These calculated values have been blurred a little, so none is exact

When an Al$_\text{Zr}$ center in baddeleyite (ZrO$_2$) is calculated with approximate hybrid DFT (HSE06), the (1-/0) level's depth below the conduction band minimum is 4.44 eV. When Zr migration by the vacancy mechanism in HfO2 (Pca21) (polar orthorhombic, on Hf's site, paired with a vacancy of Hf, charge -4) is calculated with approximate DFT (r2SCAN) (remark: The r2SCAN search in 96 sites also met a path whose top is at only about 2.3 eV), the migration barrier in the (0 1 0) plane is 3.18 eV. We ran approximate DFT (r2SCAN) on H migration by the interstitial mechanism in GaP (F-43m) (zinc-blende, charge +1) and found that its E$_m$ (3D) is 0.39 eV. When a Be$_\text{Ga}$-In$_\text{Ga}$ pair in α-GaN is calculated with approximate hybrid DFT (HSE06), the pair binding energy for Be$_\text{Ga}^{1-}$ + In$_\text{Ga}^{0}$ → (Be$_\text{Ga}$-In$_\text{Ga}$)$^{1-}$ (positive = bound) is 0.64 eV.